{"formula": "orthorhombic Al(HF₂)₃(110)", "sg": "#58", "xc": "ML-r2SCAN+rVV10", "valence band maximum below the vacuum level [eV]": 9.88}